Machine-learning estimates, not calculations

formula & theory & remark & ideal work of separation [J/m²] \\
\hline
Gd2BiO2(001)/zirconium monosulfide (001) stack & ML-estimated r²SCAN+rVV10 & - & 1.66 \\
hafnium oxide (011) (Pbca)/thallium fluoride (100) stack & ML-estimated r²SCAN+rVV10 & - & 0.64 \\
Fd-3m LaRu2(110) on P63/mmc Nb2GaC(0001) & ML-estimated r²SCAN+rVV10 & - & 4.5 \\
ferroelectric orthorhombic hafnium oxide (100)/tin telluride (100) stack & ML-estimated r²SCAN+rVV10 & - & 0.44 \\
lead sulfide (110)/zinc indium telluride (001) stack & ML-estimated r²SCAN+rVV10 & - & 0.62 \\
zirconium monogermanide (010)/Pd7Se2(10-1) stack & ML-estimated r²SCAN+rVV10 & - & 3.46 \\
sodium bromide (110)/SrMg2Sb2(0001) stack & ML-estimated r²SCAN+rVV10 & - & 0.43 \\
Ir2Si(010)/cubic zinc sulfide (110) stack & ML-estimated r²SCAN+rVV10 & this method failed a lab check: work of separation & 1.44 \\